{"formula": "crystalline W3Ir gate on HfSiO4, with 7 O/nm² at the interface", "xc": "ML-r2SCAN", "remark": "a learned potential made the glass; this method failed a lab check", "effective work function [eV]": 5.22}
{"formula": "amorphous Y45Si40Al15 oxynitride with 27% N", "xc": "ML-r2SCAN", "remark": "a learned potential made the glass", "formation energy [eV/atom]": -2.81}
{"formula": "Ca5 N5 Ta1", "sg": "Pbcm, orthorhombic", "xc": "ML-r2SCAN", "predicted band gap [eV]": 1.93}
{"formula": "Au1 Cd1 La1", "sg": "P-62m, hexagonal", "case": "(11-21) surface", "xc": "ML-RPBE", "adsorption energy of O by RPBE [eV]": -2.04}